crystal, functional, remark, conduction band lineup (NaSbO3 measured from LaScO3) [eV]
LaScO3–NaSbO3 heterointerface grown on PrScO3(001), an ML model of a dielectric-dependent hybrid+SOC, this method failed a lab check, -3.88